Output of a DFT surrogate (not simulated directly).

[ML-r²SCAN+rVV10 with HSE06 band edges] monolayer h-BN on VSe2 (remark: this method failed a lab check): electron barrier = 3.9 eV
[ML-r²SCAN+rVV10 with HSE06 band edges] monolayer GeS on 1T-TaSe2 (remark: this method failed a lab check): electron barrier = 1.8 eV
[ML-r²SCAN+rVV10 with HSE06 band edges] monolayer ZrNCl on RhTe2 (remark: this method failed a lab check): electron barrier = 0.5 eV
[ML-r²SCAN+rVV10 with HSE06 band edges] 1L SnS2 in contact with Bi(01-12) (remark: this method failed a lab check): electron barrier = 0.2 eV
[ML-r²SCAN+rVV10 with HSE06 band edges] 1L GaTe in contact with MoSi2(110) (remark: this method failed a lab check): electron barrier = 0.5 eV
[ML-r²SCAN+rVV10 with HSE06 band edges] monolayer WSSe (Se side down) on Co(0001) (remark: this method failed a lab check): electron barrier = 0.9 eV
[ML-r²SCAN+rVV10 with HSE06 band edges] 1L WSSe (Se side down) in contact with NiTe2 (remark: this method failed a lab check): electron barrier = 1.2 eV
[ML-r²SCAN+rVV10 with HSE06 band edges] 1L Sb2Te3 in contact with Ni(100) (remark: this method failed a lab check): electron barrier = -0.2 eV
[ML-r²SCAN+rVV10 with HSE06 band edges] monolayer MoSSe (S side down) on Ir(111) (remark: this method failed a lab check): electron barrier = 0.7 eV
[ML-r²SCAN+rVV10 with HSE06 band edges] 1L PdSe2 in contact with In(001) (remark: this method failed a lab check): electron barrier = 0.7 eV
[ML-r²SCAN+rVV10 with HSE06 band edges] 1L InSe in contact with Sb(01-12) (remark: this method failed a lab check): electron barrier = 0.3 eV
[ML-r²SCAN+rVV10 with HSE06 band edges] 1L GeSe in contact with Ir(100) (remark: this method failed a lab check): electron barrier = 0.7 eV
[ML-r²SCAN+rVV10 with HSE06 band edges] 1L MoSe2 in contact with TiS2 (remark: this method failed a lab check): electron barrier = 1.7 eV
[ML-r²SCAN+rVV10 with HSE06 band edges] monolayer WSi2N4 on IrO2(110) (remark: this method failed a lab check): electron barrier = 2.2 eV
[ML-r²SCAN+rVV10 with HSE06 band edges] 1L HfSe2 in contact with Pd(111) (remark: this method failed a lab check): electron barrier = 0.4 eV
[ML-r²SCAN+rVV10 with HSE06 band edges] 1L MoSSe (Se side down) in contact with In(101) (remark: this method failed a lab check): electron barrier = 0.5 eV
[ML-r²SCAN+rVV10 with HSE06 band edges] 1L ZrSe2 in contact with TiN(110) (remark: this method failed a lab check): electron barrier = 0.2 eV
[ML-r²SCAN+rVV10 with HSE06 band edges] 1L Bi2Te3 in contact with Ir(111) (remark: this method failed a lab check): electron barrier = -0.6 eV
[ML-r²SCAN+rVV10 with HSE06 band edges] 1L α-In2Se3 (octahedral In down) in contact with Co(10-10) (remark: this method failed a lab check): electron barrier = -0.2 eV
[ML-r²SCAN+rVV10 with HSE06 band edges] monolayer phosphorene on Ni(100) (remark: this method failed a lab check): electron barrier = 0.5 eV
[ML-r²SCAN+rVV10 with HSE06 band edges] 1L SnO in contact with TaN(100) (remark: this method failed a lab check): electron barrier = 1.5 eV
[ML-r²SCAN+rVV10 with HSE06 band edges] 1L α-In2Se3 (tetrahedral In down) in contact with RhTe2 (remark: this method failed a lab check): electron barrier = 1.0 eV
[ML-r²SCAN+rVV10 with HSE06 band edges] monolayer HfS2 on Bi(01-12) (remark: this method failed a lab check): electron barrier = 0.3 eV
[ML-r²SCAN+rVV10 with HSE06 band edges] monolayer SnO on Rh(111) (remark: this method failed a lab check): electron barrier = 1.8 eV
[ML-r²SCAN+rVV10 with HSE06 band edges] 1L PdSe2 in contact with Pt(100) (remark: this method failed a lab check): electron barrier = 1.0 eV
[ML-r²SCAN+rVV10 with HSE06 band edges] monolayer ZrS2 on Pd(110) (remark: this method failed a lab check): electron barrier = 0.6 eV
[ML-r²SCAN+rVV10 with HSE06 band edges] 1L SnSe in contact with Nb2CS2 (remark: this method failed a lab check): electron barrier = 1.6 eV
[ML-r²SCAN+rVV10 with HSE06 band edges] monolayer HfSe2 on Ru(10-10) (remark: this method failed a lab check): electron barrier = 0.3 eV
[ML-r²SCAN+rVV10 with HSE06 band edges] 1L ZrNCl in contact with Cr(100) (remark: this method failed a lab check): electron barrier = -0.2 eV
[ML-r²SCAN+rVV10 with HSE06 band edges] monolayer ZrS3 on HfTe2 (remark: this method failed a lab check): electron barrier = 0.3 eV
[ML-r²SCAN+rVV10 with HSE06 band edges] monolayer MoSSe (S side down) on HfSiS (remark: this method failed a lab check): electron barrier = 0.5 eV
[ML-r²SCAN+rVV10 with HSE06 band edges] 1L WSi2N4 in contact with ZrN(100) (remark: this method failed a lab check): electron barrier = 0.0 eV